## CaLa3In2 in P4/mmm
ML-DFT (r2SCAN) results
estimated band-gap energy: 0.0 eV

## Mg2GaBiO5 in P3112
ML-DFT (r2SCAN) results
estimated band-gap energy: 2.7 eV

## Ni2TcTl in Cmcm
ML-DFT (r2SCAN) results
estimated band-gap energy: 0.0 eV

## SrCu3Se3 in P63/m
ML-r²SCAN+rVV10 results
estimated band-gap energy: 0.0 eV

## Cu2PtAl in F-43m
ML-DFT (r2SCAN) results
estimated band-gap energy: 0.0 eV

## NpWO6 in Pmma
ML-r²SCAN+rVV10 results
estimated band-gap energy: 1.0 eV

## Sr2ScPaAg2 in P-3
ML-r²SCAN+rVV10 results
estimated band-gap energy: 0.0 eV

## MgNi2In in P4/mmm
ML-DFT (r2SCAN) results
estimated band-gap energy: 0.0 eV